Estimates from a network trained on simulations (not simulated directly)

[ML-r2SCAN meta-GGA] Sc2Pt3GaAl4 (P-4m2): DOS at the Fermi level = 0.551 per eV per atom
[ML-r2SCAN meta-GGA] Co2Rh3Zr (P6/mmm): DOS at the Fermi level = 0.94 per eV per atom
[ML-r2SCAN meta-GGA] CuMg3Y2Si4 (P-4m2): DOS at the Fermi level = 0.253 per eV per atom
[ML-r²SCAN+rVV10] SnSc4Se3 (P4/nmm): DOS at the Fermi level = 0.431 per eV per atom
[ML-r2SCAN meta-GGA] palladium disulfide (Pnnm): DOS at the Fermi level = 0.544 per eV per atom
[ML-r2SCAN meta-GGA] Tl3Rh2 (P-4c2): DOS at the Fermi level = 0.473 per eV per atom
[ML-r²SCAN+rVV10] Si3BP5 (P63/mmc): DOS at the Fermi level = 0.159 per eV per atom
[ML-r2SCAN meta-GGA] Lu2CoZn3 (P63/mmc): DOS at the Fermi level = 0.538 per eV per atom
[ML-r2SCAN meta-GGA] In3Zn2 (P4/mbm): DOS at the Fermi level = 0.366 per eV per atom
[ML-r2SCAN meta-GGA] Ir5Sb4 (I4/mmm): DOS at the Fermi level = 0.461 per eV per atom
[ML-r2SCAN meta-GGA] Nb6GaGe (Pm-3): DOS at the Fermi level = 1.39 per eV per atom
[ML-r2SCAN meta-GGA] Hf19Ca5P12 (P-62m): DOS at the Fermi level = 0.432 per eV per atom